orthorhombic TaRuSmO₆ (space group Pna2₁)
functional: ML-HSE06
remark: without LO-TO splitting
top optical phonon: 841 cm⁻¹

rhombohedral MoScN₃ (space group R3c)
functional: ML-r²SCAN
remark: without LO-TO splitting
top optical phonon: 887 cm⁻¹

orthorhombic GeTeCl₂ (space group Pnna)
functional: ML-r2SCAN+rVV10
remark: without LO-TO splitting
top optical phonon: 368 cm⁻¹

Ni4Ge5Te3 (space group P-1)
functional: ML-r2SCAN+rVV10
remark: without LO-TO splitting
top optical phonon: 266 cm⁻¹

trigonal AlCaLaF₆ (space group P321)
functional: ML-r²SCAN
remark: without LO-TO splitting
top optical phonon: 561 cm⁻¹

triclinic FeSrN₂ (space group P1̄)
functional: ML-r²SCAN
remark: without LO-TO splitting
top optical phonon: 915 cm⁻¹

tetragonal Ga₃K (space group I4̄m2)
functional: ML-r²SCAN
remark: without LO-TO splitting
top optical phonon: 271 cm⁻¹

Sr5Fe4S11 (space group P21)
functional: ML-r2SCAN+rVV10
remark: without LO-TO splitting
top optical phonon: 409 cm⁻¹

trigonal Pa₂Ca₂Sr₄O₁₁ (space group P3̄m1)
functional: ML-r²SCAN
remark: without LO-TO splitting
top optical phonon: 687 cm⁻¹

orthorhombic Sb₃P₉Ir₄O₃₆ (space group Imma)
functional: ML-r2SCANh
remark: without LO-TO splitting
top optical phonon: 1267 cm⁻¹

tetragonal Mn₃Ge₂Ir (space group P4/mmm)
functional: ML-r²SCAN
remark: without LO-TO splitting
top optical phonon: 260 cm⁻¹

tetragonal SnMnEu₂Te₄ (space group I4̄2m)
functional: ML-r2SCAN+rVV10
remark: without LO-TO splitting
top optical phonon: 182 cm⁻¹

orthorhombic AlGdCa₂O₅ (space group Ima2)
functional: ML-r²SCAN
remark: without LO-TO splitting
top optical phonon: 812 cm⁻¹

Na3Ba2NbN4 (space group C2/c)
functional: ML-r²SCAN
remark: without LO-TO splitting
top optical phonon: 773 cm⁻¹

LaAl3O6 (space group C2)
functional: ML-r²SCAN
remark: without LO-TO splitting
top optical phonon: 900 cm⁻¹

orthorhombic RhLiSiS₄ (space group Imma)
functional: ML-r²SCAN
remark: without LO-TO splitting
top optical phonon: 465 cm⁻¹